ML estimates for possibly hypothetical materials.

| Formula | Space group | Method | Result |
|---|---|---|---|
| Sb3Ir2OsRu3 | No. 156 | ML-r2SCAN+rVV10 | bulk modulus 232 GPa |
| Rb4O3F9 | No. 5 | ML-r2SCAN+U | mean electron mass 19.0 electron masses |